| Formula | Space group | System | Functional | Remark | Result |
|---|---|---|---|---|---|
| Cs4(NH2)2S | P4/mbm | - | ML-HSE06 | - | electronic permittivity 3.10 |
| Nb2Ag3In4Ge | P-4m2 | - | ML-r2SCAN | - | plasma frequency 3.34 eV |
| Ti5PdZn2 | I4/mmm | - | ML-r2SCAN | - | plasma frequency 2.90 eV |
| RhSbF6 | Fm-3m | - | ML-r2SCAN | - | hole mass 4.5 m_e |
| LiLuTeS | P3m1 | - | ML-HSE06+D3 | - | predicted band gap 2.37 eV |
| TbAgSn2 | Pnma | (210) surface | ML-r2SCAN | - | work function 4.11 eV |
| AlCrW2O8 | Cm | - | ML-r2SCAN+U | - | formation energy -2.42 eV/atom |
| Sr2O(CN2) | C2/c | - | ML-r2SCAN | - | electronic permittivity by r2SCAN 3.32 |
| melt-quenched amorphous (In2O3)0.299(SnO2)0.364(SiO2)0.338 | - | - | ML-r2SCAN+rVV10 | a learned potential made the glass | density 5.63 g/cm³ |
| Ag2CdSiSe4 | I-42m | single Ag ↔ Cd site swap, charge: 0 | ML-r2SCAN+rVV10 | - | energy to exchange two nearby atoms 0.17 eV |
| β-Al1.25In0.25Ga0.5O3/β-(AlxGa1−x)2O3 (x = 0.625) interface (substrate: β-AlGaO3(010)) | - | - | an ML model of a dielectric-dependent hybrid + spin-orbit coupling | this method failed a lab check | electron barrier from the first layer into the second 0.65 eV |
| AlOCl | Pmmn | Vac_O | ML-r2SCAN+rVV10 with HSE06 band edges | further charges may be stable | transition level above valence band (+1/0) 3.32 eV |